Calculated results with some random noise added

At the approximate HSE06 level, Ca_i carrying total charge +2 in ZrSiO4 (zircon-type) shows a diffusion barrier (along [0 0 1]) of 0.36 eV.